orthorhombic Sc₂Se₃(001) covered by cubic SrF₂(111) by ML-r2SCAN+rVV10 with HSE06 band edges -> conduction offset (film less substrate) 2.61 eV
rhombohedral B₆As(0001) covered by hexagonal BaAgP(10-10) by ML-r2SCAN+rVV10 with HSE06 band edges -> conduction offset (film less substrate) -0.76 eV
P21/c LaVO4(010) on Fm-3m SrTe(100) by ML-r2SCAN+rVV10 with HSE06 band edges -> conduction offset (film less substrate) -0.76 eV
P-3m1 MgO2H2(0001) on C2/m HgCdO2(11-1) by ML-r2SCAN+rVV10 with HSE06 band edges -> conduction offset (film less substrate) 4.11 eV
tetragonal ZnGa₂S₄(100) covered by cubic MgS(100) by ML-r2SCAN+rVV10 with HSE06 band edges -> conduction offset (film less substrate) 2.24 eV
cubic CdTe(111)B covered by monoclinic Al₂Ge₂O₇(110), fit 2 by ML-r2SCAN+rVV10 with HSE06 band edges -> conduction offset (film less substrate) 0.95 eV
orthorhombic Ca₂Ge(001) covered by tetragonal TmOI(001) by ML-r2SCAN+rVV10 with HSE06 band edges (remark: 4f levels left out) -> conduction offset (film less substrate) -0.34 eV
chalcopyrite CuAlTe₂(110) covered by cubic Rb₂SnCl₆(100) by ML-r2SCAN+rVV10 with HSE06 band edges -> conduction offset (film less substrate) -1.25 eV
orthorhombic CaSc₂O₄(001) covered by orthorhombic Si₂N₂O(110) by ML-r2SCAN+rVV10 with HSE06 band edges -> conduction offset (film less substrate) 2.06 eV
SiC(110) [F-43m] covered by hexagonal BN(0001) by ML-r2SCAN+rVV10 with HSE06 band edges -> conduction offset (film less substrate) 2.95 eV
orthorhombic BaTiO₃(100) covered by tetragonal AlInP₂(001) [zincblende (100)] by ML-r2SCAN+rVV10 with HSE06 band edges -> conduction offset (film less substrate) 0.88 eV
rhombohedral GaF₃(10-14) covered by trigonal Te(10-10) by ML-r2SCAN+rVV10 with HSE06 band edges -> conduction offset (film less substrate) -0.40 eV
P-3m1 Hf2N2S(0001) on Fdd2 Au2O3(010), fit 3 by ML-r2SCAN+rVV10 with HSE06 band edges -> conduction offset (film less substrate) 0.09 eV
C2/c Ta2O5(110) on R-3m CdCl2(0001) by ML-r2SCAN+rVV10 with HSE06 band edges -> conduction offset (film less substrate) 1.88 eV
I4/mcm AgAuF4(100) on R-3m RbPrSe2(10-11) by ML-r2SCAN+rVV10 with HSE06 band edges (remark: 4f levels left out) -> conduction offset (film less substrate) -1.47 eV
zinc-blende AlSb(111)A covered by cubic Li₂Te(111), fit 2 by ML-r2SCAN+rVV10 with HSE06 band edges -> conduction offset (film less substrate) 0.10 eV
Fm-3m RbCl(110) on I4/mmm Ba2ZnN2(001) by ML-r2SCAN+rVV10 with HSE06 band edges -> conduction offset (film less substrate) 0.49 eV
P4mm BaTiO3(210) on C2/c Ta2O5(110) by ML-r2SCAN+rVV10 with HSE06 band edges -> conduction offset (film less substrate) -0.96 eV
I-43m Li3NbO4(100) on Fm-3m CaF2(111) by ML-r2SCAN+rVV10 with HSE06 band edges -> conduction offset (film less substrate) -1.67 eV
R-3c Al2O3(01-12) on Pnma Ca2GeO4(100) by ML-r2SCAN+rVV10 with HSE06 band edges -> conduction offset (film less substrate) 2.90 eV
orthorhombic MgSiN₂(010) covered by α-SnWO₄(010) by ML-r2SCAN+rVV10 with HSE06 band edges -> conduction offset (film less substrate) -3.07 eV
cubic Ge(110) covered by orthorhombic Ba₂ZnSb₂(110) by ML-r2SCAN+rVV10 with HSE06 band edges -> conduction offset (film less substrate) -0.32 eV
monoclinic Cu₂SiS₃(010) covered by orthorhombic Rb₂ZnCl₄(010) by ML-r2SCAN+rVV10 with HSE06 band edges -> conduction offset (film less substrate) 0.41 eV
rhombohedral RbTmO₂(10-14) covered by cubic CdSe(110) by ML-r2SCAN+rVV10 with HSE06 band edges (remark: 4f levels left out) -> conduction offset (film less substrate) -3.32 eV